# Surrogate-model predictions for known or invented materials (not first-principles results)

[ML-r2SCAN meta-GGA] V9Zn4Cu16Au3 (R3m): volume magnetization μ0M = 0.01 T